A fitted model's guesses for possibly hypothetical materials

IrSbTe (C2/c), Sb vacancy by ML-DD-RSH-CAM (remark: further charges may be stable) → trap level Et − Ev (0/-1) 0.67 eV
Mo₂O₉Zn₃ (P2₁/m), lanthanum replacing oxygen (La_O) by ML-r2SCAN with HSE06 band edges (remark: further charges may be stable) → trap level Et − Ev (0/-1) 3.72 eV
thorium oxyselenide (P4/nmm), niobium replacing thorium (Nb_Th) by ML-DD-RSH-CAM (remark: further charges may be stable) → trap level Et − Ev (0/-1) 1.21 eV
aluminum nitride (P6₃mc), carbon replacing nitrogen (C_N) by ML-PBE0 (remark: further charges may be stable) → trap level Et − Ev (0/-1) 2.02 eV
Ga₂SiTe₅ (Imm2), nitrogen replacing tellurium (N_Te) by ML-r2SCAN+rVV10 with HSE06 band edges (remark: further charges may be stable) → trap level Et − Ev (0/-1) 0.08 eV
NaErO2 (C2/c), Al on Er's site by ML-r2SCAN with HSE06 band edges (remark: further charges may be stable; 4f levels left out) → trap level Et − Ev (0/-1) 5.58 eV
CoLiSe₂ (Pna2₁), nitrogen replacing selenium (N_Se) by ML-DFT-HSE06 (remark: further charges may be stable) → trap level Et − Ev (0/-1) 0.64 eV
SiO2 (C2221), interstitial H by ML-DFT-HSE06 (remark: further charges may be stable) → trap level Et − Ev (0/-1) 5.15 eV
copper zinc germanium sulfide (Pmn2₁), silicon replacing sulfur (Si_S) by ML-DD-RSH-CAM (remark: further charges may be stable) → trap level Et − Ev (0/-1) 1.55 eV
beryllium oxide (P4₂/mnm), carbon replacing oxygen (C_O) by ML-r2SCAN with HSE06 band edges (remark: further charges may be stable) → trap level Et − Ev (0/-1) 4.37 eV
Mg4ZnS5 (R3m), S on Zn's site by ML-r2SCAN with HSE06 band edges (remark: further charges may be stable) → trap level Et − Ev (0/-1) 2.25 eV
yttrium oxyfluoride (R3̄), fluorine-on-oxygen antisite defect (F_O) by ML-DFT-HSE06 (remark: further charges may be stable) → trap level Et − Ev (0/-1) 6.20 eV
AgZn2AlS4 (I-42m), Fe on Zn's site by ML-DD-RSH-CAM (remark: further charges may be stable) → trap level Et − Ev (0/-1) 3.41 eV
SSrTe₂ (P4̄2₁m), sulfur-on-strontium antisite defect (S_Sr) by ML-r2SCAN+rVV10 with HSE06 band edges (remark: further charges may be stable) → trap level Et − Ev (0/-1) 0.85 eV
Cd₂HfO₆Ti (P4mm), titanium-on-hafnium antisite defect (Ti_Hf) by ML-DFT-HSE06 (remark: further charges may be stable) → trap level Et − Ev (0/-1) 3.54 eV
CuNi2Te4Mo (Pmna), Cu vacancy by ML-r2SCAN+rVV10 with HSE06 band edges (remark: further charges may be stable) → trap level Et − Ev (0/-1) 0.09 eV
gallium nitride (P6₃mc), hydrogen replacing gallium (H_Ga) by ML-r2SCAN with HSE06 band edges (remark: further charges may be stable) → trap level Et − Ev (0/-1) 2.54 eV
AgGaSSe (Cc), selenium vacancy (V_Se) by ML-r2SCAN with HSE06 band edges (remark: further charges may be stable) → trap level Et − Ev (0/-1) 1.38 eV
scandium zirconate (P1), interstitial scandium (Scᵢ) by ML-DFT-HSE06 (remark: further charges may be stable) → trap level Et − Ev (0/-1) 5.22 eV
AsBePSi (I2₁2₁2₁), tin replacing arsenic (Sn_As) by ML-r2SCAN with HSE06 band edges (remark: further charges may be stable) → trap level Et − Ev (0/-1) 0.76 eV
O₂₀Sn₇Ti₃ (Cmmm), aluminum replacing titanium (Al_Ti) by ML-r2SCAN with HSE06 band edges (remark: further charges may be stable) → trap level Et − Ev (0/-1) 0.79 eV
AsCuSr (P6₃/mmc), hydrogen interstitial (Hᵢ) by ML-DD-RSH-CAM (remark: further charges may be stable) → trap level Et − Ev (0/-1) 0.00 eV
K3Al2As3 (P21/m), Mg on Al's site by ML-r2SCAN+rVV10 with HSE06 band edges (remark: further charges may be stable) → trap level Et − Ev (0/-1) 0.32 eV
Cl₂La₂OS (P2₁), chlorine vacancy (V_Cl) by ML-DD-RSH-CAM (remark: further charges may be stable) → trap level Et − Ev (0/-1) 4.60 eV
Ba₂BiC (Pbam), carbon vacancy (V_C) by ML-DFT-HSE06 (remark: further charges may be stable) → trap level Et − Ev (0/-1) 0.72 eV
GaO₆Sc₃ (R3̄), chlorine replacing oxygen (Cl_O) by ML-DFT-HSE06 (remark: further charges may be stable) → trap level Et − Ev (0/-1) 5.56 eV
scandium disilicate (P2₁/m), magnesium replacing scandium (Mg_Sc) by ML-DD-RSH-CAM (remark: further charges may be stable) → trap level Et − Ev (0/-1) 2.25 eV
half-Heusler PtSbTb, tellurium replacing antimony (Te_Sb) by ML-r2SCAN with HSE06 band edges (remark: further charges may be stable; 4f levels left out) → trap level Et − Ev (0/-1) 0.90 eV
CaCu₂S₂ (P3̄m1), lithium replacing calcium (Li_Ca) by ML-r2SCAN with HSE06 band edges (remark: further charges may be stable) → trap level Et − Ev (0/-1) 0.03 eV
MoS₄W (Cmm2), phosphorus replacing sulfur (P_S) by ML-DFT-HSE06 (remark: further charges may be stable) → trap level Et − Ev (0/-1) 0.10 eV
CaGe₄O₉ (C2), lithium replacing calcium (Li_Ca) by ML-DFT-HSE06 (remark: further charges may be stable) → trap level Et − Ev (0/-1) 1.03 eV
Be₇N₆Si (P4̄m2), interstitial nitrogen (Nᵢ) by ML-DD-RSH-CAM (remark: further charges may be stable) → trap level Et − Ev (0/-1) 2.96 eV